Estimates from a network trained on simulations for known or invented materials (not first-principles results):

[ML-r2SCAN with HSE06 band edges] C12H16CdN2O8 [C2/m], Sn on O's site (remark: further charges may be stable): transition level above valence band (+1/0) = 1.99 eV
[ML-DD-RSH-CAM] V₂Sc₂SrO₉ [Cmc2₁], Va_V defect (remark: further charges may be stable): transition level above valence band (+1/0) = 2.64 eV
[ML-HSE06 hybrid DFT] In₄La₄SrBaO₁₄ [Pmm2], Va_O defect (remark: further charges may be stable): transition level above valence band (+1/0) = 2.84 eV
[ML-HSE06 hybrid DFT] ZnMgSe₂ [Cm], Pr_Zn defect (remark: further charges may be stable; 4f levels left out): transition level above valence band (+1/0) = 2.91 eV
[ML-DD-RSH-CAM] Sr9In2Ge3As10 [C2/c], interstitial In (remark: further charges may be stable): transition level above valence band (+1/0) = 1.07 eV
[ML-HSE06 hybrid DFT] Ba₂OTe [P4/nmm], Sb_Te defect (remark: further charges may be stable): transition level above valence band (+1/0) = 0.57 eV
[ML-r2SCAN with HSE06 band edges] In2SnO5 [Cmcm], Cl on O's site (remark: further charges may be stable): transition level above valence band (+1/0) = 2.86 eV
[ML-r2SCAN with HSE06 band edges] NbGaN₂ [P6₃/mmc], Nᵢ defect (remark: further charges may be stable): transition level above valence band (+1/0) = 0.05 eV
[ML-DD-RSH-CAM] NiHf7O16 [C2/c], Nb on Hf's site (remark: further charges may be stable): transition level above valence band (+1/0) = 2.54 eV
[ML-r2SCAN+rVV10 with HSE06 band edges] MoSeO [P6̄m2], F_O defect (remark: further charges may be stable): transition level above valence band (+1/0) = 0.73 eV
[ML-HSE06 hybrid DFT] In₂TiO₅ (indium titanate) [Pnma], Sn_In defect (remark: further charges may be stable): transition level above valence band (+1/0) = 3.66 eV
[ML-HSE06 hybrid DFT] P₂S₃ (diphosphorus trisulfide) [P2₁/c], P_S defect (remark: further charges may be stable): transition level above valence band (+1/0) = 0.82 eV
[ML-r2SCAN with HSE06 band edges] WInYO₆ [P2/c], Oᵢ defect (remark: further charges may be stable): transition level above valence band (+1/0) = 1.37 eV
[ML-DD-RSH-CAM] BaSm2PtO5 [P4/mbm], N on O's site (remark: further charges may be stable; 4f levels left out): transition level above valence band (+1/0) = 1.53 eV
[ML-r2SCAN+rVV10 with HSE06 band edges] MgSr₂P₂ [Cmc2₁], Ge_P defect (remark: further charges may be stable): transition level above valence band (+1/0) = 0.23 eV
[ML-r2SCAN+rVV10 with HSE06 band edges] Ag2TlAlTe4 [I-4], Pb on Tl's site (remark: further charges may be stable): transition level above valence band (+1/0) = 0.35 eV
[ML-HSE06 hybrid DFT] IrY₂LiO₆ [P2₁/c], Va_O defect (remark: further charges may be stable): transition level above valence band (+1/0) = 1.03 eV
[ML-DD-RSH-CAM] Ga₂CuAsS₂ [I4̄m2], Si_Ga defect (remark: further charges may be stable): transition level above valence band (+1/0) = 1.49 eV
[ML-DD-RSH-CAM] GeZrO₄ [P4̄m2], Geᵢ defect (remark: further charges may be stable): transition level above valence band (+1/0) = 5.07 eV
[ML-r2SCAN with HSE06 band edges] hexagonal magnesium boron nitride, Si_B defect (remark: further charges may be stable): transition level above valence band (+1/0) = 0.53 eV
[ML-HSE06 hybrid DFT] Y₂SrS₄ [Cmcm], Li_Sr defect (remark: further charges may be stable): transition level above valence band (+1/0) = 0.29 eV
[ML-DD-RSH-CAM] Ag₂La₂O₂TeSe [P4mm], F_O defect (remark: further charges may be stable): transition level above valence band (+1/0) = 2.28 eV
[ML-HSE06 hybrid DFT] AlGaSb₂ [I4̄2d], Ge_Al defect (remark: further charges may be stable): transition level above valence band (+1/0) = 1.19 eV
[ML-r2SCAN+rVV10 with HSE06 band edges] CdAg₂GeSe₄ [I4̄2m], La_Cd defect (remark: further charges may be stable): transition level above valence band (+1/0) = 0.82 eV
[ML-HSE06 hybrid DFT] InSiTe [R3̄m], I_Te defect (remark: further charges may be stable): transition level above valence band (+1/0) = 0.89 eV
[ML-r2SCAN with HSE06 band edges] CdMg₅Te₆ [C2/m], Al_Mg defect (remark: further charges may be stable): transition level above valence band (+1/0) = 1.10 eV
[ML-HSE06 hybrid DFT] CsAsSe₂ [Pbca], Sn_As defect (remark: further charges may be stable): transition level above valence band (+1/0) = 0.39 eV
[ML-HSE06 hybrid DFT] CoTiO₃ (cobalt(II) titanate) [R3̄], Ti_Co defect (remark: further charges may be stable): transition level above valence band (+1/0) = 3.14 eV
[ML-r2SCAN+rVV10 with HSE06 band edges] BiCuO2 [P21/m], In on Bi's site (remark: further charges may be stable): transition level above valence band (+1/0) = 0.39 eV
[ML-r2SCAN with HSE06 band edges] MoSr₃O₆ [R3̄], Va_O defect (remark: further charges may be stable): transition level above valence band (+1/0) = 3.62 eV
[ML-r2SCAN with HSE06 band edges] Sc₂Cu₂SeS₃ [C2], Mg_Cu defect (remark: further charges may be stable): transition level above valence band (+1/0) = 2.04 eV
[ML-DD-RSH-CAM] Hg₃MgSe₄ [I4̄2m], Hg_Se defect (remark: further charges may be stable): transition level above valence band (+1/0) = 1.05 eV